Estimates, from a fitted model

For each compound: ML-estimated enthalpy of formation ΔH_f [eV/atom]; ML-estimated Debye temperature [K]; ML-estimated bulk modulus [GPa]; ML-estimated thermal conductivity k [W/(m K)]
HgN3Se4Cl3, 0.02, 141, 14.1, 0.92
NiNbN4, -0.23, 562, 183, 14.2
SrHf2Te4HCl25, -1.21, 153, 11.7, 0.56
Cs6Co2SnF12, -2.74, 205, 29.3, 0.76
CuSeO4 (Cmcm), -0.82, 347, 55, 3.18
Mg3Ta5 (I4/mcm), 0.08, 272, 121, 17.7
K4EuIr2Br14, -1.27, 118, 14.8, 0.61
YInIr2, -0.59, 245, 165, 26.9
Mg36Ga5Ni8, -0.15, 375, 54, 44.2
W6Cl2O11, -1.85, 301, 126, 8.9
CaPbO3, -1.99, 380, 130, 2.77
KNOSi, -1.96, 540, 83, 4.79
CuHgClO, -0.64, 152, 44.3, 1.11
Na7Sm2Br13, -1.97, 162, 15.8, 0.64
V0.8Nb0.2S1.043 (Pnma, no. 62), -1.14, 462, 124, 4.19
RbSb(PO4)2, -2.25, 346, 30.5, 3.46
Co2HfGe, -0.59, 360, 185, 16.8
GeZn2, -0.04, 321, 71, 21.4
ReH4Se4N, -0.21, 168, 14.8, 1.58
AgIO2F2, -0.85, 162, 27.4, 0.429
Al5N6 (P3_221, no. 154), -1.49, 893, 206, 52
ReO4Cl, -1.10, 174, 14.3, 2.32
MoBr2, -0.74, 131, 14.6, 1.74
CaNaTaO4, -3.05, 423, 93, 2.55
Ni17Se18, -0.39, 280, 97, 9.4
Be3P2, -0.49, 751, 98, 19.6
TeSF4 (Pca2_1, no. 29), -1.58, 164, 13.0, 1.13
FePb2F7, -2.47, 246, 48.2, 1.29
Na3CO3F, -2.18, 429, 43.6, 2.11
Cs4Fe2O5, -1.69, 207, 38.4, 1.43
LiH2AsO3, -1.44, 322, 23.3, 1.51
AgAs2, 0.01, 215, 65, 3.97